crystal  symmetry  case  functional  lattice thermal conductivity in 100 nm grains [W/(m K)]
SrW2O5(SO3)2  Cmc2_1  evaluated at temperature T = 300 K  ML-r2SCAN meta-GGA  1.05
Zn4MnS5  Cm  evaluated at temperature T = 300 K  ML-r2SCAN meta-GGA  7.2
SnW2O5(SeO3)2  Cmc21  at 300 K  ML-r2SCAN meta-GGA  1.13
BiTiWO6  Cc  evaluated at temperature T = 300 K  ML-r2SCAN+U  1.80
Mn2Nb2O7  Fd-3m  evaluated at temperature T = 300 K  ML-r2SCAN+U  1.52
PbAl2S4  Cccm  evaluated at temperature T = 300 K  ML-r2SCAN meta-GGA  1.39
Ba2CdTeO6  P-1  evaluated at temperature T = 300 K  ML-r2SCAN meta-GGA  1.17
ordered Ge0.125Si0.875C  Pmm2  evaluated at temperature T = 300 K  ML-r2SCAN meta-GGA  50
NiSn(BO3)2  R-3  evaluated at temperature T = 300 K  ML-r2SCAN+U  9.7
Sc2CuSnO6  P2_1/m  evaluated at temperature T = 300 K  ML-r2SCAN meta-GGA  3.52
Bi2CaGeO6  Pbcn  evaluated at temperature T = 300 K  ML-r2SCAN meta-GGA  1.03
ordered Ba0.75Ca2.25AlO4F  P422  evaluated at temperature T = 300 K  ML-r2SCAN meta-GGA  2.19